| formula | symmetry | system | functional | remark | result |
|---|---|---|---|---|---|
| Ho4GeTe2C4 | No. 62 | - | ML-r²SCAN+rVV10 | - | bulk modulus 86 GPa |
| HfPt3/SiGe (110) Schottky contact | - | - | ML-r²SCAN with HSE06 band edges | this method failed a lab check | electron barrier 0.73 eV |
| cubic VN (100) on top of trigonal Ho2O2Se (0001) | - | - | ML-r²SCAN+rVV10 | this method failed a lab check | work of separation 1.35 J/m² |
| TiNi2Ga/CdS (0001) Schottky contact | - | - | ML-r²SCAN with HSE06 band edges | this method failed a lab check | electron barrier -0.21 eV |
| LuCoF6(01-12) | No. 148 | from the bulk band edges | ML-DFT-HSE06 | - | ionization energy 10.94 eV |
| Re(0001) on SiO2(0001) (quartz structure) | - | - | ML-r²SCAN+rVV10 with HSE06 band edges | - | electron barrier 2.68 eV |
| PtTe5 | C2/m | (401) surface | ML-DFT-r2SCAN | - | work function 4.75 eV |
| Zn0.3125Cd0.6875Se0.875Te0.125/In0.125Al0.875Sb on InAs(110) | - | - | ML-HSE06 + spin-orbit coupling | this method failed a lab check | electron barrier from the first layer into the second 1.05 eV |
| Ag0.33Te0.49S0.18 glass | - | - | ML-r²SCAN+rVV10 | a learned potential made the glass | Young's modulus 32.1 GPa |
| amorphous Sn53Co40Al7 oxide | - | - | ML-r²SCAN+rVV10 | a learned potential made the glass | formation energy -1.84 eV/atom |
| AcIr3Zn2 | No. 191 | - | ML-r²SCAN, quasi-harmonic to first order | - | mean linear thermal expansion at 300 K by r2SCAN 9.5 10⁻⁶/K |
| Ag3NTeO3(11-20) | No. 161 | - | ML-DFT-r2SCAN | - | ionization energy 5.40 eV |
| K2ZnGeSe4 | No. 121 | - | ML-DFT-HSE06 | - | electronic permittivity 5.00 |
| cubic Y2O3 (110) on top of monoclinic Cu2SnS3 (010) | - | - | ML-r²SCAN+rVV10 | this method failed a lab check | work of separation 1.38 J/m² |
| K5Rb15Na3LiO12 | No. 15 | - | ML-DFT-PBEsol | - | shear modulus 10.0 GPa |
| MgMo3O4 | No. 2 | V_O defect | ML-DD-RSH-CAM | further charges may be stable | transition level above valence band (0/-1) 1.65 eV |
| Si0.57La0.38Mg0.05O1.76 glass | - | - | ML-r²SCAN+rVV10 | a learned potential made the glass | density 4.19 g/cm³ |
| Ge2MnFe3(20-23) | No. 194 | - | ML-DFT-r2SCAN | - | surface energy 1.56 J/m2 |
| cubic ZnSe (100)/M'-GdTaO4 (001) | - | - | ML-r²SCAN+rVV10 with HSE06 band edges | 4f levels left out | valence offset (film less substrate) 3.34 eV |
| SiBaOxNy glass (Si:Ba = 81:19, O:N = 26:74) | - | - | ML-r²SCAN+rVV10 | a learned potential made the glass | density 3.56 g/cm³ |
| Al (110)/1L-SnSe2 | - | - | ML-r²SCAN+rVV10 with HSE06 band edges | this method failed a lab check | electron barrier 0.43 eV |
| Ge covered by amorphous La0.5Ti0.5O1.5N0.17 | - | - | ML-r²SCAN with hybrid band edges | a learned potential made the glass; this method failed a lab check | electron barrier 1.99 eV |
| In0.6875Al0.125Ga0.1875As0.875Sb0.125/In0.875Al0.125As0.8125Sb0.1875 on InP(001) | - | - | ML-HSE06 + spin-orbit coupling | this method failed a lab check | hole barrier from the first layer into the second -0.14 eV |
| ordered CdTe0.25S0.75 | No. 215 | S_Cd defect | ML-DFT-HSE06 | further charges may be stable | transition level above valence band (+1/0) 0.39 eV |